# Values estimated by a neural network (not first-principles results)

1. Ti2AuS4 (Fd-3m, #227), (111) face: ML-r2SCAN work function 4.49 eV
2. Mo4La4V (Fmmm, #69), (001) face: ML-r2SCAN work function 2.65 eV
3. Co3Mg (Pm-3m, #221), (111) face: ML-r2SCAN work function 4.17 eV
4. Au3Ca (Pmmn, #59), (001) face: ML-r2SCAN work function 3.95 eV
5. Co5Si4 (I4/mmm, #139), (001) face: ML-r2SCAN work function 4.69 eV
6. GaLa3 (Pm-3m, #221), (211) face: ML-r2SCAN work function 2.79 eV
7. Hf2YN3 (C2/m, #12), (131) face: ML-r2SCAN work function 1.70 eV
8. IrMgLa2O6 (R-3, #148), (10-10) face: ML-r2SCAN work function 3.17 eV
9. Co5Sc3B2 (P4/mbm, #127), (201) face: ML-r2SCAN work function 3.83 eV
10. Pa2SiC2 (I4/mmm, #139), (101) face: ML-PBEsol work function 2.94 eV
11. PtFePb2Sb2 (P2_1/m, #11), (10-2) face: ML-r2SCAN work function 4.14 eV
12. Au2Pt2Ru (R-3m, #166), (10-11) face: ML-r2SCAN work function 5.25 eV
13. Zn3Fe (Pm-3m, #221), (111) face: ML-r2SCAN work function 4.62 eV
14. AlGe7 (Im-3m, #229), (100) face: ML-r2SCAN work function 4.65 eV
15. Nb2SiC (P63/mmc), (10-10) surface: ML-r2SCAN work function 4.04 eV
16. CrGaPtO6 (P4_2nm, #102), (100) face: ML-r2SCAN work function 6.91 eV